These notes report only estimates from a machine-learned model of what the named methods would give, not calculations or measurements. Some random noise has been added.

Note that the ML-predicted HSE06 neutral-state binding energy for single-layer WS2 containing an added hafnium atom on top of the layer and an extra zirconium atom on the monolayer as nearest neighbours is 1.3 eV.
Method: ML-predicted HSE06; property: binding energy (neutral pair from neutral constituents, positive means attraction); structure: a substitutional vanadium impurity at the Sn site complexed with a Cu interstitial in rutile SnO2; value: 0.7 eV.
The ML-predicted HSE06 result for the complex binding energy (neutral defects, energy cost of separating the pair) of a Li-for-Sn substitution neighboring a Nb-for-Sn substitution in α-SnO (P4/nmm) is 1.3 eV.
The short answer is that the ML-predicted HSE06 pairing energy (energy cost of separating the pair) for neutral pair from neutral constituents for S on O's site next to interstitial Nb in rutile GeO2 (P42/mnm) is 0.3 eV.
ML-predicted HSE06 predicts the binding energy (cost of moving the two defects far apart, all species neutral) for a complex of carbon substituting for Te and an adsorbed vanadium atom at nearest-neighbour separation in single-layer MoTe2 to be 0.67 eV.
The predicted binding energy (positive if they attract) (between neutral defects) for Br on As's site next to Si on Ga's site in zinc-blende GaAs, using ML-predicted HSE06, is 0.1 eV.
The ML-predicted HSE06 result for the neutral complex binding energy of the nearest-neighbour pair of one tungsten atom adsorbed on the sheet and bismuth substituting for S in single-layer WS2 is 1.54 eV.
Turning to the Co-Cu pair ($\mathrm{Co_{W}}$–$\mathrm{Cu_{i}}$) in 2H-tungsten diselenide (P6$_{3}$/mmc), the ML-predicted HSE06 binding energy (positive if they attract) (between neutral defects) amounts to about 1.7 eV.
We consider an In substitutional on Zn next to a Br substitutional on S in zincblende ZnS, for which the ML-predicted HSE06 binding energy Eb for neutral pair from neutral constituents (energy released on pairing) is 0.54 eV.
For Zn_i–Mo_i in h-boron nitride, the pair binding energy (isolated defects minus complex) for neutral defects at the ML-predicted HSE06 level of theory is 2.8 eV.
Next is a complex of a vacancy on the Mo sublattice and the sulfur-on-Mo substitution at nearest-neighbour separation in single-layer MoTe2, where ML-predicted HSE06 puts the complex binding energy (sum of the two neutral formation energies minus that of the neutral pair) at 1.1 eV.
ML-predicted HSE06 | H substituting for P adjacent to Cr in an interstitial position in zinc-blende InP (#216) | pair binding energy for neutral defects (energy cost of separating the pair) | 2.2 eV
[ML-predicted HSE06] The binding energy Eb for neutral pair from neutral constituents (energy released on pairing) for Cl on O's site next to interstitial O in rutile TiO2 (P42/mnm) is 1.44 eV.
